# A fitted model's guesses for possibly hypothetical materials

ML-r²SCAN+rVV10 with HSE06 band edges run on film of Ca3WO6(010) (P21/c) on ZnO(10-10) (P63mc) finished: valence offset (film less substrate) = -0.83 eV
ML-r²SCAN+rVV10 with HSE06 band edges run on film of P2O5(100) (Pnma) on PbSe(110) (Fm-3m) finished: valence offset (film less substrate) = -6.42 eV